Learned estimates of DFT results for materials that may not exist (not simulated directly):

Formula & Symmetry & Functional & Remark & Result \\
\hline
V(110) (Im-3m)/TlF₃(010) (Pnma) interface & - & ML-r2SCAN+rVV10 & this method failed a lab check & W_sep 5.44 J/m2 \\
glassy SiCaAlBOx (Si:Ca:Al:B = 43:25:18:14) & - & ML-r2SCAN+rVV10 & a learned potential made the glass & formation energy -3.08 eV/atom \\
ZnTe(110) (F-43m)/Ag₂ZnSnS₄(110) (I-42m) interface & - & ML-r2SCAN+rVV10 & this method failed a lab check & W_sep 0.63 J/m2 \\
O₁₅Sb₄Ta₂ & C2/c & ML-r2SCAN+rVV10 & - & enthalpy of formation -2.05 eV/atom \\